- SrCuAs2 (space group Cmcm): ML-DFT-r2SCAN phonon-limited resistivity at 300 K 24.8 μΩ cm
- MnS (space group F-43m), T/K = 300: ML-DFT-r2SCAN isotopically pure lattice thermal conductivity 23.0 W/(m K)